Task: estimate the ML-r2SCAN+rVV10 result for C₁₄H₁₃N₃O₂ (space group P-1).
Answer: hole density of states mass 8.6 m_e